According to ML-r²SCAN, YNiCa<sub>4</sub> (space group Cmcm, #63) has a universal elastic anisotropy (A<sub>U</sub>) of 0.9.
According to ML-r²SCAN, Hf<sub>2</sub>TcCo (space group Fm-3m, #225) has a universal elastic anisotropy (A<sub>U</sub>) of 0.17.
According to ML-r²SCAN, Rh4Sb5Cu (space group P4/mmm) has a universal elastic anisotropy (A<sub>U</sub>) of 0.5.
According to ML-r²SCAN, Mo<sub>3</sub>PtB<sub>3</sub> (space group Cmcm, #63) has a universal elastic anisotropy (A<sub>U</sub>) of 0.28.
According to ML-r²SCAN, Au<sub>2</sub>PdPt (space group I4/mmm, #139) has a universal elastic anisotropy (A<sub>U</sub>) of 1.4.
At the ML-r²SCAN level, MgSc<sub>3</sub>CuNi<sub>7</sub> (space group Pm, #6) shows a universal elastic anisotropy (A<sub>U</sub>) of 0.6.
According to ML-r²SCAN, Mg2NiPt (space group P-31m) has a universal elastic anisotropy (A<sub>U</sub>) of 3.
According to ML-r²SCAN, Tl<sub>2</sub>TeOF<sub>4</sub> (space group P-1, #2) has a universal elastic anisotropy (A<sub>U</sub>) of 1.5.
At the ML-r²SCAN+rVV10 level, C10H8Ag3ClN2O4Te2 (space group C2/c) shows a universal elastic anisotropy (A<sub>U</sub>) of 5.
At the ML-r²SCAN level, CuAuPd<sub>2</sub>Ge (space group I4mm, #107) shows a universal elastic anisotropy (A<sub>U</sub>) of 1.9.
At the ML-r²SCAN level, Sr<sub>2</sub>Rh<sub>2</sub>P (space group C2/c, #15) shows a universal elastic anisotropy (A<sub>U</sub>) of 0.7.
According to ML-r²SCAN, Mg<sub>5</sub>Ni<sub>4</sub>Pd (space group P4/mmm, #123) has a universal elastic anisotropy (A<sub>U</sub>) of 1.9.